Machine-learning estimates, not calculations

{"compound": "La(111)/rock salt-structured NbC(110) interface", "method": "surrogate r2SCAN+rVV10", "remark": "this method has passed no lab check, and failed one on pairs that react", "work of separation [J/m2]": 3.84}
{"compound": "Ni₃C(101̄4)/LiPb(101̄1) junction", "method": "surrogate r2SCAN+rVV10", "work of separation [J/m2]": 2.65}
{"compound": "V₃S(101)/BeO(101̄0) junction", "method": "surrogate r2SCAN+rVV10", "remark": "this method failed a lab check: work of separation", "work of separation [J/m2]": 1.02}
{"compound": "ScAl₃(110)/CuFeO₂(011̄2) junction", "method": "surrogate r2SCAN+rVV10", "remark": "this method failed a lab check: work of separation", "work of separation [J/m2]": 1.87}
{"compound": "LaTe(100)/AgAlS₂(110) junction", "method": "surrogate r2SCAN+rVV10", "remark": "this method failed a lab check: work of separation", "work of separation [J/m2]": 0.88}
{"compound": "Cu₂SnTe₃(101)/TiSi₂(001) (Fddd) junction", "method": "surrogate r2SCAN+rVV10", "work of separation [J/m2]": 1.6}
{"compound": "Pm-3n Mo3Si(110) on P4/mmm MnAl(001)", "method": "surrogate r2SCAN+rVV10", "work of separation [J/m2]": 4.89}
{"compound": "Ti₅Si₃(101̄0)/LaPd₃(111) junction", "method": "surrogate r2SCAN+rVV10", "work of separation [J/m2]": 3.13}